Surrogate-model predictions

GaN, substitutional Cl on the N site adjacent to substitutional Y on the Ga site | ML-estimated DFT-HSE06 | association energy (> 0 is attractive) for neutral pair from neutral constituents: 0.14 eV
4H-SiC [P63mc], Cu on C's site next to S on C's site | ML-predicted DFT-HSE06 (remark: shallow levels aren't counted) | (2+/+) thermodynamic transition level above the valence band edge: 0.55 eV
Ge, substitutional C impurity adjacent to a substitutional Te impurity | ML-DFT-HSE06 | association energy (> 0 is attractive) for C(Ge)^0 + Te(Ge)^2+ -> (C(Ge)-Te(Ge))^2+: -0.21 eV
BAs [F-43m], Au migration by the interstitial mechanism, zinc-blende, charge -1 | ML-DFT-HSE06 | migration barrier: 1.47 eV
GaP, S hopping between interstitial positions, singly positive | ML-estimated DFT-r2SCAN | migration barrier: 1.22 eV
zircon-type ZrSiO4 [I41/amd], Ge hopping between interstitial positions, net charge +4 | estimated DFT-r2SCAN | migration barrier: 1.06 eV
β-Ga2O3 [C2/m], B hopping between interstitial positions, singly positive | ML-DFT-r2SCAN | migration barrier: 1.28 eV
ZnO, diffusion of Zn-site Ti via Zn vacancies, net charge 0 | estimated DFT-HSE06 | migration barrier: 1.6 eV
bixbyite In2O3 [Ia-3], Ca on In's site next to P on In's site | estimated DFT-HSE06 | association energy (> 0 is attractive) for Ca(In)^- + P(In)^2+ -> (Ca(In)-P(In))^+: 1.19 eV
HfZrO4 [Pc], Cd on Hf's site next to La on Hf's site, an ordered alloy | estimated DFT-HSE06 (remark: shallow levels aren't counted) | (2+/+) thermodynamic transition level above the valence band edge: 0.24 eV
alpha-quartz SiO2 [P3221], F interstitial adjacent to a K interstitial | ML-DFT-HSE06 | association energy (> 0 is attractive) for F(i)^- + K(i)^- -> (F(i)-K(i))^2-: -0.13 eV
MgO, substitutional Ge on the Mg site adjacent to substitutional Te on the O site | ML-predicted DFT-HSE06 | association energy (> 0 is attractive) for neutral pair from neutral constituents: 0.92 eV
alpha-SnO [P4/nmm], Cd on Sn's site next to interstitial Fe | ML-estimated DFT-HSE06 | association energy (> 0 is attractive) for Fermi level at the valence band maximum: 0.68 eV
ZnTe, substitutional C on the Zn site adjacent to substitutional Mn on the Zn site | estimated DFT-HSE06 | association energy (> 0 is attractive) for C(Zn)^+ + Mn(Zn)^0 -> (C(Zn)-Mn(Zn))^+: 0.57 eV
ZrO2 [P42/nmc], Hf migration by the interstitial mechanism, tetragonal, charge +4 | estimated DFT-r2SCAN | migration barrier: 2.76 eV
α-Al2O3 [R-3c], substitutional Br on the O site adjacent to substitutional In on the Al site | ML-estimated DFT-HSE06 | association energy (> 0 is attractive) for Br(O)^+ + In(Al)^0 -> (Br(O)-In(Al))^+: 0.19 eV
InGaZnO4 [P2/m], F on O's site next to Sc on Zn's site, an ordered alloy | ML-DFT-HSE06 | association energy (> 0 is attractive) for Fermi level at the valence band maximum: -0.34 eV
Si2N2O [Cmc21], substitutional Sc on the Si site adjacent to substitutional Te on the O site | estimated DFT-HSE06 | association energy (> 0 is attractive) for Sc(Si)^- + Te(O)^+ -> (Sc(Si)-Te(O))^0: 1.76 eV
GeO2 [P3121], P migration by the interstitial mechanism, α-quartz, charge +1 | ML-DFT-r2SCAN | migration barrier: 1.3 eV
diamond (C), substitutional Hf impurity adjacent to the C self-interstitial | ML-DFT-HSE06 | association energy (> 0 is attractive) for Hf(C)^0 + C(i)^2- -> (Hf(C)-C(i))^2-: 3.81 eV
Si, Cr interstitial adjacent to a F interstitial | ML-estimated DFT-HSE06 | association energy (> 0 is attractive) for neutral pair from neutral constituents: 1.73 eV
fluorite-type CoSi2 [Fm-3m], diffusion of Si-site Sc via Si vacancies | ML-estimated DFT-r2SCAN | migration barrier: 2.03 eV
zircon-type HfSiO4 [I41/amd], Te hopping between interstitial positions, doubly negative | ML-estimated DFT-HSE06 | migration barrier: 0.74 eV
monoclinic HfO2 [P21/c], Mo on Hf's site next to Nb on Hf's site | estimated DFT-HSE06 (remark: shallow levels aren't counted) | (+/0) thermodynamic transition level above the valence band edge: 3.73 eV